MnCr2Cu3SbO12 (space group Cmmm, no. 65) was studied in ML-r2SCAN+U, where its ratio of bulk to shear moduli (K/G) equals 2.15.
CsRbGd2S4 (space group P-6m2, no. 187) was studied in ML-r2SCAN+rVV10, where its ratio of bulk to shear moduli (K/G) equals 1.69.